Surrogate-model predictions

With surrogate HSE06, we obtain for the 1NN complex of O at an interstitial site with Pd at a site normally held by Si in Si-I a binding energy of the complex formed via Pd_Si(0) + O_i(0) → Pd_Si–O_i(0) of 0.57 eV.

With surrogate r2SCAN, we obtain for N_F + V_F complex [-1] in orthorhombic YF3 a kinetic barrier to long-range diffusion of 0.91 eV.

Calculations on the Al_Ti-Ta_Ti pair in anatase TiO2 with ML-predicted HSE06 (remark: shallow levels aren't counted) yield a +2/+1 level relative to the VBM of 0.57 eV.

With estimated HSE06, we obtain for a complex of F on the C site and Ge replacing a Si atom in 3C-SiC (F-43m) a binding energy in the neutral charge state of 0.46 eV.

With ML-estimated HSE06, we obtain for substitutional Al on the Ge sublattice paired with Ti in place of one Ge atom in quartz-type GeO2 a binding energy, neutral complex from neutral partners of 0.21 eV.

With surrogate HSE06, we obtain for the 1NN complex of a single O vacancy with one Cu atom in place of a host Si atom in ZrSiO4 (I41/amd) a complex binding energy, Cu_Si(-2) + v_O(+1) → Cu_Si–v_O(-1) of 4.24 eV.

Calculations on the Mo-on-Ga substitution and the Si_Ga substitutional defect side by side in zinc-blende GaP with estimated HSE06 (remark: shallow levels aren't counted) yield a transition level above valence band (+1/0) of 1.38 eV.

Calculations on the oxygen vacancy beside substitutional nitrogen on the oxygen sublattice in monoclinic HfO2 with ML-estimated HSE06 yield a binding energy (positive if they attract) (Fermi level at the host's own trapped hole's level) of -1.52 eV.

Calculations on the nearest-neighbour pair of Hf on the Ga sublattice and C on the N sublattice in wurtzite GaN with ML-HSE06 (remark: shallow levels aren't counted) yield a E_C − ε(+1/0) of 2.88 eV.

Calculations on the C_Si-Na_Si pair in α-quartz SiO2 with ML-predicted HSE06 yield a binding energy when E_F lies at the conduction band's bottom of 0.79 eV.

Calculations on a B_Zr substitution next to Be at a Zr site in monoclinic ZrO2 (P21/c) with ML-HSE06 yield a binding energy at E_F = the conduction band's bottom of 0.03 eV.

With estimated HSE06, we obtain for a nearest-neighbor pair of a Mo atom occupying a Ga site and C replacing an O atom in β-Ga2O3 a fixed-charge binding energy (q = -1) of 1.1 eV.

Calculations on a nearest-neighbor pair of an O_i interstitial and substitutional W on the Al sublattice in alpha-Al2O3 with surrogate HSE06 yield a pair binding energy at total charge -1 of 2.05 eV.

Calculations on migration of interstitial Ga in WS2 (P63/mmc) (bulk 2H, charge -1) with surrogate HSE06 yield a migration barrier of 1.16 eV.

Calculations on substitutional Ga on the Ni sublattice diffusing with a Ni vacancy in fluorite-type NiSi2 with ML-predicted r2SCAN yield a migration barrier of 3.45 eV.

Calculations on the V_S-Cu_i pair in zinc-blende ZnS with surrogate HSE06 yield a fixed-charge binding energy for v_S(+2) + Cu_i(+1) → v_S–Cu_i(+3) of -0.51 eV.

Calculations on vacancy-mediated La_Y (V_Y partner), q = -3 in rhombohedral YOF with ML-r2SCAN yield an activation energy for migration of 3.12 eV.

With ML-predicted DFT-HSE06, we obtain for the complex formed by substitutional Al and a vanadium interstitial defect in cubic carbon (Fd-3m, #227) a binding energy (positive if they attract) (between neutral defects) of 4.9 eV.